README: all listed values are machine-learned estimates of what the stated method would give and should not be cited as calculations or measurements. Some random noise has been added.

The table lists the ML-r2SCAN relaxed work of separation (cost per unit area of detaching the film, with the impurity on the more favourable face) for Cu(001)/TiC(110) with nitrogen at a coverage of 0.58 ML between film and substrate (remark: not checked against measurements) as 1.5 J m⁻².
We consider a layer of Ag(001) on a substrate of SnO2(101) with 4.9 fluorine atoms per square nanometre sandwiched between them (remark: this method failed a lab check: a work of adhesion's change between two substrates), for which the ML-r²SCAN+rVV10 work of adhesion (energy per area to part the interface into relaxed surfaces, leaving the impurity where the energy is lower) is 1.7 J m⁻².
This section concerns a complex of a substitutional S impurity at the O site and a substitutional vanadium impurity at the Ti site in anatase (TiO<sub>2</sub>), whose E<sub>b</sub> (neutral defects, positive if bound) in ML-HSE06 is 0.2 eV.
Turning to the Ag_{Ge}-Co_{Si} associate in zinc blende Si0.5Ge0.5 (No. 216, ordered arrangement of the alloy atoms), the ML-HSE06 binding energy of the complex (neutral defects, isolated defects minus complex) amounts to 0.0 eV.
The ML-r2SCAN prediction for the interface segregation energy (lowest-energy interface site minus semiconductor bulk site) of the Ag_i defect at the interface of Si(110) with an overlayer of Mo3Ge (remark: an idealized interface) is -1.61 eV.
Evaluating the dopant segregation energy (positive if the dopant prefers the semiconductor interior to every interface site) for the Nb3Ge (A15)/Si(100) interface with antimony occupying one Si site (remark: an idealized interface) with ML-r2SCAN gives about -1.4 eV.
In ML-HSE06, the binding energy Eb (positive means attraction) for neutral defects associated with Zr_{Ge}-Te_{Ge} in α-Ge is 1.71 eV.
Note on a pair made of an As-for-O substitution and a Re-for-Sc substitution in cubic Sc2O3: binding energy (positive if they attract) (between neutral defects) with ML-HSE06 is 1.53 eV.
The ML-r²SCAN+rVV10 number for the relaxed work of separation (cost per unit area of detaching the film, with the impurity on the more favourable face) of the Ga(010)-on-Nb2O5(111) interface carrying 0.88 ML of hydrogen (remark: this method failed a lab check: a work of adhesion's change between two substrates) is 0.5 J m⁻².
Property: minimum segregation energy (interface minus semiconductor interior, at the most favourable site); system: the Be_Si substitutional defect at the SiGe(100) face beneath a layer of IrSi (remark: an idealized interface); ML-r2SCAN value: about -0.7 eV.
For a system consisting of a calcium substitutional complexed with a strontium substitutional (Ca_Ge–Sr_Ge) in diamond-cubic Ge (Fd-3m, cubic), the ML-HSE06 binding energy (positive if they attract) (between neutral defects) is 2.22 eV.
In this work, the pairing energy for neutral defects (positive = bound) for a complex of C incorporated on the S sublattice and Ag incorporated on the Zn sublattice (CS–AgZn) in zinc-blende SZn at the ML-HSE06 level is 1.0 eV.
Here the E$_{bind}$ for neutral defects (isolated defects minus complex) for interstitial Sc next to interstitial Zr in beta-Si3N4 (P63/m) is given by ML-HSE06 as 0.1 eV.
Applied to a single zinc atom replacing Ge at the interface of Ge(100) with an overlayer of V5Si3 (remark: an idealized interface), ML-r2SCAN gives the segregation energy per atom (most stable interface position minus a position inside the semiconductor) as -1.0 eV.
With ML-r2SCAN, the relaxed separation work (lower of the values for leaving the impurity on the film or on the substrate) for Cu(111) bonded to TaSi2(0001) with an amount of oxygen equivalent to 1/2 ML in between (remark: not checked against measurements) is about 0.89 J m⁻².
In the case of a P–Zr defect pair (P$_\text{Zr}$–Zr$_\text{i}$) in baddeleyite (ZrO$_{2}$), the pairing energy for neutral pair from neutral constituents (> 0 is attractive) from ML-HSE06 is 4.0 eV.
